Al0.375In0.625As/In0.375Ga0.625As0.25Sb0.75 heterostructure, pseudomorphic on GaSb(001) by ML-HSE06 + spin-orbit coupling (remark: this method failed a lab check) -> ΔEv (In0.625Al0.375As relative to In0.375Ga0.625As0.25Sb0.75) -0.60 eV
gallium antimonide/Mg0.5625Zn0.4375Se heterostructure, pseudomorphic on ZnTe(001) by ML-HSE06 + spin-orbit coupling (remark: this method failed a lab check) -> ΔEv (GaSb relative to Zn0.4375Mg0.5625Se) 1.88 eV
Ga0.5In0.5P/In0.6875Ga0.3125As0.0625P0.9375 heterostructure, pseudomorphic on In0.25Ga0.75As(001) by ML-HSE06 + spin-orbit coupling (remark: this method failed a lab check) -> ΔEv (In0.5Ga0.5P relative to In0.6875Ga0.3125As0.0625P0.9375) 0.01 eV
Si0.09375Ge0.90625/Si0.625Ge0.375 on Si(001) by ML-HSE06 + spin-orbit coupling (remark: this method failed a lab check) -> ΔEv (Si0.09375Ge0.90625 relative to Si0.625Ge0.375) 0.56 eV
Al0.3125Ga0.6875As0.5P0.5/Al0.375Ga0.625As0.0625P0.9375 on GaAs(001) by ML-HSE06 + spin-orbit coupling (remark: this method failed a lab check) -> ΔEv (Al0.3125Ga0.6875As0.5P0.5 relative to Al0.375Ga0.625As0.0625P0.9375) 0.16 eV
GaSb0.0625As0.9375/Sn0.09375Ge0.90625 heterostructure, pseudomorphic on GaAs(110) by ML-HSE06 + spin-orbit coupling (remark: this method failed a lab check) -> ΔEv (GaAs0.9375Sb0.0625 relative to Ge0.90625Sn0.09375) -0.68 eV
aluminum arsenide/Al0.9375In0.0625P heterostructure, pseudomorphic on GaAs(110) by ML-HSE06 + spin-orbit coupling (remark: this method failed a lab check) -> ΔEv (AlAs relative to In0.0625Al0.9375P) 0.34 eV
In0.25Ga0.75As0.3125P0.6875/InP0.4375As0.5625 heterostructure, pseudomorphic on InAs(001) by ML-HSE06 + spin-orbit coupling (remark: this method failed a lab check) -> ΔEv (In0.25Ga0.75As0.3125P0.6875 relative to InAs0.5625P0.4375) 0.26 eV